Machine-learning estimates, not calculations

Ag in Fm-3m, Au migration by the vacancy mechanism, fcc, on Ag's site, paired with a vacancy of Ag / ML-predicted DFT-r2SCAN / migration barrier 0.69 eV
m-hafnium dioxide, cadmium substitutional on hafnium paired with a tin substitutional on hafnium / surrogate DFT-HSE06 / binding energy Eb (> 0 is attractive) for Cd_Hf⁰ + Sn_Hf⁰ ⇌ (Cd_Hf–Sn_Hf)⁰ 0.21 eV
baddeleyite (zirconium oxide), gallium substitutional on zirconium paired with a phosphorus substitutional on zirconium / ML-DFT-HSE06 / binding energy Eb (> 0 is attractive) for Ga_Zr⁻¹ + P_Zr⁻³ ⇌ (Ga_Zr–P_Zr)⁻⁴ 0 eV
cubic diamond (carbon), substitutional phosphorus dopant paired with the potassium interstitial / ML-predicted DFT-HSE06 / binding energy Eb (> 0 is attractive) for EF = Ev + Eg/2 -1.4 eV
hexagonal boron nitride, carbon substitutional on boron paired with the cobalt interstitial / surrogate DFT-HSE06 / binding energy Eb (> 0 is attractive) for n-type limit, EF = Ec 1.63 eV
bixbyite In2O3 in Ia-3, Ta on In's site next to interstitial F / estimated DFT-HSE06 / binding energy Eb (> 0 is attractive) for Ta_In⁺² + F_i⁻¹ ⇌ (Ta_In–F_i)⁺¹ 0.99 eV
SrTiO3 (strontium titanium oxide) in I4/mcm, interstitial zirconium (Zr_i) diffusion, tetragonal, charge state +2 / ML-DFT-r2SCAN / migration barrier 1.83 eV
4H-carborundum, sulfur substitutional on carbon paired with a tellurium substitutional on silicon / ML-estimated DFT-HSE06 (remark: shallow levels aren't counted) / (+4/+2) thermodynamic transition level above the valence band edge 0.76 eV